Within ML-r²SCAN+U, a neutral O-site vacancy in monoclinic Cr2Si4O11 [C2/m] (O-rich) is found to have a formation energy of 4.66 eV.